Within ML-r2SCAN+rVV10 with HSE06 band edges, the ScGe (001) [Cmcm]/Li2PdO2 (001) [Immm] interface (remark: this method failed a lab check) is found to have an electron barrier height of 0.87 eV.

the TmIn3 (100) [Pm-3m]/ZnS (100) [F-43m] interface was studied in ML-r2SCAN+rVV10 with HSE06 band edges (remark: this method failed a lab check; 4f levels left out), where its electron barrier height equals 1.31 eV.

Within ML-r2SCAN+rVV10 with HSE06 band edges, Cmc21 WP2(010) on Fm-3m CaF2(111) (remark: this method failed a lab check) is found to have an electron barrier height of 4.26 eV.

P4/mmm CoPt(001) on Cmcm CaSO4(100) was studied in ML-r2SCAN+rVV10 with HSE06 band edges (remark: this method failed a lab check), where its electron barrier height equals 3.43 eV.

the Cd (0001) [P63/mmc]/Cu2ZnSiS4 (010) [Pmn21] interface was studied in ML-r2SCAN+rVV10 with HSE06 band edges (remark: this method failed a lab check), where its electron barrier height equals 1.05 eV.

Fm-3m LaMg3(111) on P63mc CdS(10-10) was studied in ML-r2SCAN+rVV10 with HSE06 band edges (remark: this method failed a lab check), where its electron barrier height equals -0.05 eV.

Within ML-r2SCAN+rVV10 with HSE06 band edges, the Ag (111) [Fm-3m]/AlGaN2 (100) [Pmc21] [wurtzite (11-20)] interface, coincidence cell 4 (remark: this method failed a lab check) is found to have an electron barrier height of 2.03 eV.

Within ML-r2SCAN+rVV10 with HSE06 band edges, the HfTe3 (001) [P21/m]/Si2CN4 (100) [Aea2] interface (remark: this method failed a lab check) is found to have an electron barrier height of 3.84 eV.

the MoTe2 (001) [P21/m]/CuInS2 (110) [I-42d] interface was studied in ML-r2SCAN+rVV10 with HSE06 band edges (remark: this method failed a lab check), where its electron barrier height equals 0.41 eV.

the YIr2 (111) [Fd-3m]/YSF (0001) [P63/mmc] interface was studied in ML-r2SCAN+rVV10 with HSE06 band edges (remark: this method failed a lab check), where its electron barrier height equals 0.53 eV.

Fm-3m Pd(110) on P-3m1 MgO2H2(0001) was studied in ML-r2SCAN+rVV10 with HSE06 band edges (remark: this method failed a lab check), where its electron barrier height equals 3.63 eV.

Within ML-r2SCAN+rVV10 with HSE06 band edges, the WN (10-10) [P-6m2]/CuAlTe2 (110) [I-42d] interface (remark: this method failed a lab check) is found to have an electron barrier height of 1.61 eV.